Q: What does ML-r²SCAN give for a neutral Sc vacancy in orthorhombic scandium disilicide (Cmcm, no. 63) (Sc-rich growth conditions)?
A: The defect formation energy is 3.99 eV.